InₓGa₁₋ₓAs (x = 0.875)/Hg₀.₄₃₇₅Mg₀.₅₆₂₅Se₀.₈₁₂₅Te₀.₁₈₇₅ heterojunction, (110) orientation, at the in-plane lattice constant of GaSb by ML-HSE06 + SOC (remark: this method failed a lab check) -> hole barrier from the first layer into the second 0.7 eV
CaAgSb [#62], magnesium dopant on a silver site (MgAg) by ML-r2SCAN with HSE06 band edges (remark: further charges may be stable) -> transition level above valence band (+1/0) 0.4 eV
Fm3̄m Co₂FeAl(111)/Fm3̄m CaO(100) by ML-r2SCAN+rVV10 with HSE06 band edges (remark: this method failed a lab check) -> electron barrier 1.7 eV
HfIn3 [I4/mmm] by ML-PBEsol + SOC -> phonon-limited resistivity at 300 K 15 μΩ cm
Ni₂SnO₄ [#227], nickel vacancy hopping, ion charge: 2, path: the easiest by ML-HSE06 on a learned potential's paths -> migration barrier 1.1 eV
TaC/CdS(0001̄) interface by ML-DFT-r2SCAN -> interface energy 0.2 J/m²
Sr₉Ca₂Ga₄SnN₁₂ [#2], vacant nitrogen site (VN) by ML-DD-RSH-CAM (remark: further charges may be stable) -> transition level above valence band (+1/0) 2.1 eV
BaSr₃H₄Br₃Cl [#129] by ML-DFT-r2SCAN (remark: without LO-TO splitting) -> highest zone-center phonon 1044 cm⁻¹
(101̄3̄)-oriented RbGa₄Zr₃N₈ surface [#166] by ML-DFT-r2SCAN -> surface energy 0.7 J/m²
a-Ga₃₈Si₄₆Te₁₆ by ML-r2SCAN+rVV10 (remark: a learned potential made the glass) -> density 4.4 g/cm³
SrMg3Fe2Si2O10F2 [C2] by ML-DFT-HSE06 -> predicted band gap 3.9 eV
ScTaO₄ [#13], scandium vacancy hopping, ion charge: 3, path: the easiest by ML-r2SCAN on a learned potential's paths -> migration barrier 2.4 eV
B₃₃Ta₆W₆₁ metallic glass by ML-DFT-r2SCAN (remark: a learned potential made the glass) -> density 16.2 g/cm³
AlₓGa₁₋ₓAs (x = 0.625)/In₀.₇₅Al₀.₁₂₅Ga₀.₁₂₅As₀.₇₅Sb₀.₂₅ heterojunction, (001) orientation, at the in-plane lattice constant of GaAs by ML-HSE06 + SOC (remark: this method failed a lab check) -> hole barrier from the first layer into the second -0.9 eV
Li8SbNb7O24 [R3], Sb vacancy by ML-DD-RSH-CAM (remark: further charges may be stable) -> transition level above valence band (0/-1) 3.0 eV
K4CaF6 [R-3c] by ML-DFT-r2SCAN -> electron effective mass 0.6 electron masses
Sr2AgCu4Sn3 [P4/mmm] by ML-DFT-r2SCAN -> formation energy -0.3 eV per atom
Ga2SiTe2S5 [R3], neutral S vacancy, S-rich by ML-r2SCAN+rVV10 -> formation energy 1.8 eV
Ca₃Fe₇Pt₂ [#166] by ML-DFT-r2SCAN -> predicted band gap 0.0 eV
(102)-oriented Y₂TiWO₈ surface [#82] by an ML model of the study of adsorption in HSE06 (starting from r2SCAN's structures) -> adsorption energy of F by HSE06 0.7 eV
La₁₈Tm₆Te₃SeO₄₈ [#147], neutral vacant thulium site (VTm), Tm-rich growth conditions by ML-DFT-r2SCAN -> formation energy 11.8 eV
Gd4IrTe3 [I-43m], (100) surface by ML-r2SCAN+rVV10 -> work function 3.3 eV
PbSn₃Te₄ [#65], neutral vacant tellurium site (VTe), Te-rich growth conditions by ML-r2SCAN+rVV10 -> formation energy 2.2 eV
BiAu3Se6 [C2/m] by ML-DFT-r2SCAN -> electronic permittivity 18